Task: estimate the ML-DFT (r2SCAN) result for Sr8Mg3BeB4N12 [P4/mmm].
Answer: θ_D 416 K

Task: estimate the ML-HSEsol result for Ti₂CdSrO₆ [C2/c].
Answer: magnetic moment 0.00 Bohr magnetons per atom

Task: estimate the ML-DFT (r2SCAN) result for Co3ZnGa2 [P4/mmm].
Answer: lowest plasmon excitation energy 18 eV

Task: estimate the ML-r²SCAN+rVV10 result for ThAgCsSe₃ [P-4b2].
Answer: electron effective mass along c 1.6 m0